Estimated by a model fitted to DFT

[ML-estimated r2SCAN+rVV10] Fm-3m rhodium(100)/F-43m gallium phosphide (100) (remark: this method failed a lab check: work of separation): work of separation = 4.2 J/m²
[ML-estimated r2SCAN+rVV10] Pm-3m YPd3(100)/P21/c molybdenum dioxide (010): work of separation = 2.2 J/m²
[ML-estimated r2SCAN+rVV10] P4/mbm V3B2(100) on P63mc ZnO(10-10) (remark: this method failed a lab check: work of separation): work of separation = 2.8 J/m²
[ML-estimated r2SCAN+rVV10] P-3m1 nickel ditelluride (0001)/I4/mmm bismuth oxyselenide (101) (remark: this method failed a lab check: work of separation): work of separation = 0.4 J/m²
[ML-estimated r2SCAN+rVV10] Fm-3m vanadium nitride (100)/Pm-3m Cu3Au(100): work of separation = 2.1 J/m²
[ML-estimated r2SCAN+rVV10] Pm-3m TiRu(111)/Fm-3m niobium carbide (100): work of separation = 3.4 J/m²
[ML-estimated r2SCAN+rVV10] Fm-3m cobalt(110)/P3221 silica(01-11) (remark: this method failed a lab check: work of separation): work of separation = 1.8 J/m²
[ML-estimated r2SCAN+rVV10] F-43m zinc sulfide (110)/P42/mnm cobalt(II) fluoride (100): work of separation = 0.3 J/m²
[ML-estimated r2SCAN+rVV10] Fm-3m nickel(111)/Fm-3m lithium selenide (111) (remark: this method failed a lab check: work of separation): work of separation = 0.8 J/m²
[ML-estimated r2SCAN+rVV10] P4/mmm titanium aluminide (001)/P-3m1 dititanium oxide (10-10): work of separation = 4.5 J/m²
[ML-estimated r2SCAN+rVV10] Fm-3m rhodium(100)/Pnma Pd3B(001): work of separation = 3.9 J/m²